# A fitted model's guesses for known or invented materials

fcc Pt(110)/tetragonal AgGaS2(110) / ML-r2SCAN+rVV10 with HSE06 band edges (remark: this method failed a lab check) / n-type Schottky barrier: 1.0 eV
MgZn2O3 (No. 44), Al on the Zn site / ML-HSE06 hybrid DFT (remark: further charges may be stable) / ε(0/+) − E_v: 3.2 eV
C20H18Au2N2O6Pd (P-1) / ML-r2SCAN+rVV10 / conduction-band effective mass: 5 m₀
ScIn(PO4)2 (No. 119) / ML-r2SCAN meta-GGA / static relative permittivity: 10
Ti4TaSb3 (No. 162), (0001)-oriented surface / ML-r2SCAN meta-GGA / work function Φ: 3.5 eV
ZnGa2O4 (zinc gallate) (No. 166), (0001)-oriented surface / ML-r2SCAN meta-GGA / valence band maximum below the vacuum level: 6.5 eV
ZrMo2 on a Cd2SeTe(110) substrate / ML-r2SCAN with HSE06 band edges (remark: this method failed a lab check) / n-type Schottky barrier: -0.3 eV
YAl3N4 (No. 8), Nd on the Y site / ML-HSE06 hybrid DFT (remark: further charges may be stable; 4f levels left out) / ε(0/+) − E_v: 0.6 eV